Surrogate-model predictions

## alpha-quartz SiO2, nearest-neighbor pair of a Zr atom occupying a Si site and Se in place of one O atom
estimated HSE06 results
remark: shallow levels aren't counted
(0/-1) level measured from the valence band maximum: 7 eV

## HfZrO4 in Pc, Cu_Hf-Zr_O pair, an ordered alloy
ML-estimated HSE06 results
binding energy (positive if they attract) (Cu_Hf(-3) + Zr_O(0) → Cu_Hf–Zr_O(-3)): 1.86 eV

## wurtzite AlN, complex of a La_Al substitution and Sn at an Al site
ML-HSE06 results
binding energy with pair and constituents neutral: 0.22 eV

## monoclinic ZrO2 in P21/c, In on Zr's site next to N on O's site
surrogate HSE06 results
remark: shallow levels aren't counted
ε(+3/+2) referenced to the valence band edge: 1.76 eV